Surrogate-model predictions

| Compound | Theory | Remark | Result |
|---|---|---|---|
| Al(001) on top of Si2N2O(010) | ML-r2SCAN+rVV10 | this method failed its lab check | separation work 1.76 J m⁻² |
| ZrH2(112) (I4/mmm) on Ba2CaWO6(112) (I4/m) | ML-r2SCAN+rVV10 | this method failed a lab check: work of separation | ideal work of separation (W_sep) 2.07 J m⁻² |
| NdSe(100) (Fm-3m) on TiRu(100) (Pm-3m) | ML-r2SCAN+rVV10 | - | ideal work of separation (W_sep) 2.78 J m⁻² |
| Immm Nb3B4(001) on Cmce P(010) | ML-r2SCAN+rVV10 | this method failed a lab check: work of separation | ideal work of separation (W_sep) 2.55 J m⁻² |
| I-42d MgSiAs2(110) on P-3m1 Sm2O2S(0001) | ML-r2SCAN+rVV10 | - | ideal work of separation (W_sep) 0.94 J m⁻² |
| Cu(111) (Fm-3m) on RbTmO2(10-14) (R-3m) | ML-r2SCAN+rVV10 | this method failed a lab check: work of separation | ideal work of separation (W_sep) 0.85 J m⁻² |
| IrO2(101) (P4_2/mnm) on Mg2PN3(100) (Cmc2_1) | ML-r2SCAN+rVV10 | this method failed a lab check: work of separation | ideal work of separation (W_sep) 3.01 J m⁻² |
| Cu3Au(100) (Pm-3m) on CsPbBr3(010) (Pnma) | ML-r2SCAN+rVV10 | this method failed a lab check: work of separation | ideal work of separation (W_sep) 0.89 J m⁻² |